Learned estimates of DFT results (not first-principles results):

compound, symmetry, method, remark, highest zone-center phonon [cm⁻¹]
Zr(H2PO4)(PO4)·2H2O, P21, ML-r2SCAN+rVV10, without LO-TO splitting, 3567